Rough figures, taken from calculations and perturbed at random.

For the junction between PbSnO$_{3}$ and PbZrO$_{3}$ (substrate: NdScO$_{3}$(001)) (remark: this method failed a lab check: barrier for electrons), the approximate dielectric-dependent hybrid + spin-orbit coupling CBO (PbZrO$_{3}$ − PbSnO$_{3}$) is 0.7 eV.
As for hexagonal HfB$_{2}$ (11$\bar{2}$0) with an orthorhombic Cr$_{3}$C$_{2}$ (001) overlayer, the interface separation energy with approximate r2SCAN+rVV10 comes out at about 5.48 J/m2.
In the case of $\mathrm{Br_{i}}$ migration in rutile germania (q = -1), the 3D migration barrier from approximate HSE06 is about 0.4 eV.
With the approximate r2SCAN+rVV10 with HSE06 band edges functional, the p-type barrier height for the L12 CuAu$_{3}$ (100)/L-Mg$_{2}$NF (001) contact (remark: this method failed a lab check: a barrier's change between two metals on one substrate) works out to about 1.84 eV.
For the 3D migration barrier for $\mathrm{Ge_{i}}$ migration in bixbyite indium(III) oxide (q = +2), the approximate r2SCAN value is about 0.6 eV.
The entry for zinc substituted for germanium or silicon at the interface of Si$_{0.75}$Ge$_{0.25}$ grown on Si(001) (sheet concentration of 1.69×10¹⁴ atoms/cm²) (remark: the alloy is an ordered stand-in) records the approximate r2SCAN energy on the substitutional site in the interior of Si relative to the main interface site as about 0.2 eV.
Property: n-type barrier height; system: V3B2 on InGaP2(110) (remark: this method failed its lab check); approximate r2SCAN with HSE06 band edges value: 0.90 eV.
Here the energy of segregation per defect for a Σ9(114) grain boundary in W, second form, with Cl for its roomy atom is given by approximate r2SCAN (Ansatz, on a learned potential's structure, coarse mesh) as about -2.70 eV.
For Be in place of Al or In at the interface of In0.5Al0.5As on InP(001) (0.72×10¹⁴ per cm²), we find the approximate r2SCAN segregation energy from bulk In$_{0.5}$Al$_{0.5}$As to be about -0.05 eV.
Property: E$_{b}$ (positive if bound) for neutral pair from neutral constituents; system: a lanthanum–strontium defect pair (LaHf–SrHf) in ferroelectric orthorhombic hafnia (remark: the host may rearrange around La_Hf–Sr_Hf(0)); approximate HSE06 value: 0.14 eV.
Density functional theory with approximate PBE0 puts the ε(0/-1) − E$_{v}$ for yttrium on the zirconium site (YZr) in monoclinic zirconium dioxide (P2$_{1}$/c) at 0.19 eV.
